{"compound": "glassy La2O3-SiO2 (37 mol% La2O3, balance SiO2)", "method": "ML-r2SCAN+rVV10", "remark": "a learned potential made the glass", "density (d) [g/cc]": 4.84}
{"compound": "Zn2InGaO5", "space_group": "P6_3/mmc", "system": "(10-10) face, from the bulk band edges", "method": "ML-hybrid DFT (HSE06)", "valence band maximum below the vacuum level [eV]": 7.23}
{"compound": "BaF2·2H2O", "space_group": "P-1", "method": "ML-r2SCAN+U+rVV10", "ΔHf [eV per atom]": -2.12}
{"compound": "Ca2Rh3Ga4Al", "space_group": "P-4m2", "method": "ML-DFT (r2SCAN)", "free-carrier plasma frequency [eV]": 4.52}
{"compound": "Hf3Nb3Ru10B4", "space_group": "Amm2", "method": "ML-DFT (r2SCAN)", "estimated band gap [eV]": 0.00}
{"compound": "Sb3AsO6", "space_group": "P-1", "method": "ML-HSE06+D3", "estimated band gap [eV]": 3.77}
{"compound": "Ta5AlSi2", "space_group": "I4/mcm", "method": "ML-DFT (r2SCAN)", "estimated band gap [eV]": 0.00}
{"compound": "Li2HgGeSe4", "space_group": "I-42m", "system": "fluorine dopant on a selenium site, at the defect's most favorable μ limit", "method": "ML-r2SCAN with HSE06 band edges", "remark": "further charges may be stable", "formation energy with the Fermi level at midgap [eV]": 1.33}
{"compound": "K3AsO4", "space_group": "I-42m", "system": "interstitial As", "method": "ML-hybrid DFT (HSE06)", "remark": "further charges may be stable", "(+/0) defect level above the top of the valence band [eV]": 3.79}
{"compound": "Er2MgSe4", "space_group": "Fd-3m", "system": "zirconium dopant on an erbium site, at the defect's most favorable μ limit", "method": "ML-r2SCAN+rVV10 with HSE06 band edges", "remark": "further charges may be stable", "formation energy with the Fermi level at midgap [eV]": -0.23}
{"compound": "Ca8Mn3Ni3As6Ir3", "space_group": "P3m1", "method": "ML-DFT (r2SCAN)", "free-carrier plasma frequency [eV]": 2.33}
{"compound": "gold monosulfide (AuS)", "space_group": "C2/m", "method": "ML-DFT (r2SCAN)", "estimated band gap [eV]": 0.50}
{"compound": "β-Al0.75In0.5Ga0.75O3/β-Ga2O3 heterojunction on β-Al1.5In0.25Ga0.25O3(001)", "method": "an ML model of a dielectric-dependent hybrid with spin–orbit coupling", "remark": "this method failed a lab check", "VBO (first layer relative to the second layer) [eV]": 0.18}
{"compound": "KTaO3/La0.5Bi0.5Al0.25Lu0.75O3 on SrHfO3(001)", "method": "an ML model of a dielectric-dependent hybrid with spin–orbit coupling", "remark": "this method failed a lab check", "VBO (first layer relative to the second layer) [eV]": -0.77}
{"compound": "Sb2GeO5", "space_group": "C2/c", "method": "ML-PBE0", "total (electronic + ionic) dielectric constant": 14.2}
{"compound": "Co2MnSe4", "space_group": "Fd-3m", "method": "ML-hybrid DFT (HSE06)", "ε∞": 11.6}
{"compound": "I4/mmm ZrH2(101) on Fm-3m Mg2Ge(111)", "method": "ML-r2SCAN+rVV10 with HSE06 band edges", "remark": "this method failed a lab check", "electron Schottky barrier [eV]": -0.02}
{"compound": "Pb2Pd2O7", "space_group": "Pm", "method": "ML-hybrid DFT (HSE06)", "ε∞": 9.6}
{"compound": "Hf2ZrCu8Ir3Pt4", "space_group": "F-43m", "method": "ML-DFT (r2SCAN)", "estimated band gap [eV]": 0.00}
{"compound": "KCeO2", "space_group": "R-3m", "method": "ML-PBEsol+U, on the structure from r2SCAN+U", "ε∞": 4.02}
{"compound": "amorphous SiO2/HfO2 with an oxide layer of 75% Ra and 25% Pa", "method": "ML-DFT (r2SCAN)", "remark": "a learned potential made the glass; this method failed a lab check; the HfO2 is largely crystalline", "ΔVth [V]": -0.843}
{"compound": "LaGe2Sb", "space_group": "P4/mmm", "method": "ML-r2SCAN+rVV10", "estimated band gap [eV]": 0.00}
{"compound": "Ti2FeMo3Ir2Pt4", "space_group": "I4/mmm", "system": "(110) surface", "method": "ML-DFT (r2SCAN)", "surface energy σ [J/m^2]": 2.48}
{"compound": "cadmium zirconate (CdZrO3)", "space_group": "R3c", "system": "oxygen interstitial", "method": "an ML model of the study of a defect (r2SCAN, against HSE06's band edges)", "remark": "further charges may be stable", "defect formation energy E_f (EF at midgap, most favorable chemical potentials) [eV]": 2.46}